Calculated results with some random noise added

approximate HSE06 run on beta-Ga2O3, complex of the V_O defect and the N-on-O substitution at nearest-neighbour separation finished: transition level above valence band (+1/-1) = 3.22 eV
approximate HSE06 run on monoclinic HfO2 in P21/c, Sn atom occupying a Hf site paired with a N atom at an interstitial site finished: ε(+1/0) − E_V = 2.36 eV